Output of a DFT surrogate (not calculations)

ML-DFT (r2SCAN) predicts that YbIrSb in I-4m2, No. 119 has an atomization energy per atom with SOC of 4.54 eV atom⁻¹.

ML-DFT (r2SCAN) gives Al8PdRh2 in Immm, No. 71 an atomization energy per atom with SOC of 4.51 eV atom⁻¹.